Estimates for ideal, clean interfaces

Fm-3m Al(111) on P6/mmm LaCu2(10-10) by estimated r2SCAN+rVV10 -> work of separation 2.6 J m⁻²
monoclinic CoGe(001) deposited on cubic RuS2(100) by estimated r2SCAN+rVV10 (remark: this method failed a lab check: work of separation) -> work of separation 2.2 J m⁻²
tetragonal ZnCN2(110) deposited on scheelite-type CaWO4(101) by estimated r2SCAN+rVV10 -> work of separation 1 J m⁻²
P-3m1 La2O2S(01-11) on I41/a CaZnF4(101) by estimated r2SCAN+rVV10 -> work of separation 1.1 J m⁻²
tetragonal Nb5Se4(100) deposited on zircon TbVO4(100) by estimated r2SCAN+rVV10 (remark: this method failed a lab check: work of separation) -> work of separation 0.6 J m⁻²
P63/mcm Sc5Si3(0001) on P-1 CaGe2O5(010) by estimated r2SCAN+rVV10 (remark: this method failed a lab check: work of separation) -> work of separation 2.1 J m⁻²
trigonal MgCl2(0001) deposited on hexagonal MnTe(0001) by estimated r2SCAN+rVV10 -> work of separation 0.1 J m⁻²
I4/m Zr5Te4(110) on P-1 HfZrO4(110) [baddeleyite (110)] by estimated r2SCAN+rVV10 (remark: this method failed a lab check: work of separation) -> work of separation 1.3 J m⁻²
monoclinic TiO(201) deposited on cubic YPd3(110) by estimated r2SCAN+rVV10 -> work of separation 2.9 J m⁻²
cubic YB6(110) deposited on cubic Rb2PtCl6(110) by estimated r2SCAN+rVV10 (remark: this method failed a lab check: work of separation) -> work of separation 0.8 J m⁻²
body-centered cubic W(110) deposited on cubic HoTe(100) by estimated r2SCAN+rVV10 -> work of separation 2.2 J m⁻²
BeO(10−10) (wurtzite structure) with a La(001) overlayer by estimated r2SCAN+rVV10 (remark: this method failed a lab check: a work of adhesion's change between two substrates) -> work of separation 0.7 J m⁻²
tetragonal Nb4O5(101) deposited on hexagonal Zr(0001) by estimated r2SCAN+rVV10 -> work of separation 3.5 J m⁻²
CrSi2-type TaGe2(0001) deposited on cubic GeTe(111) by estimated r2SCAN+rVV10 (remark: this method failed a lab check: work of separation) -> work of separation 1.4 J m⁻²
rhombohedral Sb2Te2Se(0001) deposited on rhombohedral AgScO2(0001) by estimated r2SCAN+rVV10 -> work of separation 0.9 J m⁻²
P63/mmc Cr2AlC(0001) on P63/mmc Hf(0001) by estimated r2SCAN+rVV10 -> work of separation 5 J m⁻²
Im-3m Nb(110) on Pnnm Zr2Se(010) by estimated r2SCAN+rVV10 -> work of separation 3.4 J m⁻²
Cu3Au-type VIr3(100) deposited on B2 LiTl(100) by estimated r2SCAN+rVV10 -> work of separation 2.9 J m⁻²
B1 NdTe(100) deposited on hexagonal LiO(10-12) by estimated r2SCAN+rVV10 (remark: this method failed a lab check: work of separation) -> work of separation 3.1 J m⁻²
bcc Cr(110) deposited on tetragonal Nb3B2(111) by estimated r2SCAN+rVV10 -> work of separation 4.4 J m⁻²
hexagonal Re(0001) deposited on TiO2(101) (P4_2/mnm) by estimated r2SCAN+rVV10 (remark: this method failed a lab check: work of separation) -> work of separation 1.9 J m⁻²
Fm-3m NiSi2(111) on P3121 GeO2(10-10) by estimated r2SCAN+rVV10 (remark: this method failed a lab check: work of separation) -> work of separation 2.3 J m⁻²
Im-3m V(110) on Fm-3m Pd(111) by estimated r2SCAN+rVV10 -> work of separation 5.9 J m⁻²
hexagonal YSi2(10-11) deposited on B1 KF(100) by estimated r2SCAN+rVV10 (remark: this method failed a lab check: work of separation) -> work of separation 0.4 J m⁻²
cubic CoSi2(110) deposited on HfO2(010) (Pbca) by estimated r2SCAN+rVV10 (remark: this method failed a lab check: work of separation) -> work of separation 1.8 J m⁻²
orthorhombic perovskite SrNbO3(100) deposited on tetragonal CuGaS2(101) by estimated r2SCAN+rVV10 (remark: this method failed a lab check: work of separation) -> work of separation 1.7 J m⁻²
tetragonal Pt3Ge(112) deposited on orthorhombic Cr3C2(001) by estimated r2SCAN+rVV10 -> work of separation 3.9 J m⁻²
tetragonal TaP(001) deposited on cubic CaSe(100) by estimated r2SCAN+rVV10 (remark: this method failed a lab check: work of separation) -> work of separation 1.5 J m⁻²
hexagonal Ho(0001) deposited on cubic Ti2C(110) by estimated r2SCAN+rVV10 -> work of separation 3.6 J m⁻²
cubic NiAl(110) deposited on tetragonal K2PdCl4(100) by estimated r2SCAN+rVV10 (remark: this method failed a lab check: work of separation) -> work of separation 0.2 J m⁻²
MgF2(100) (rutile structure) with an Y(0001) overlayer by estimated r2SCAN+rVV10 (remark: this method failed a lab check: a work of adhesion's change between two substrates) -> work of separation 0.8 J m⁻²
B1 ThSe(100) deposited on SiC(100) (F-43m) by estimated r2SCAN+rVV10 (remark: this method failed a lab check: work of separation) -> work of separation 3.9 J m⁻²